A fitted model's guesses (not calculations)

amorphous As43La40Al10Ti7 oxide was studied in ML-DFT (r2SCAN) (remark: a learned potential made the glass), where its formation energy per atom equals -2.88 eV/atom.

Within ML-DFT (r2SCAN), Cu3CaF4 (Pm-3n) is found to have a plasma frequency ωp of 2.51 eV.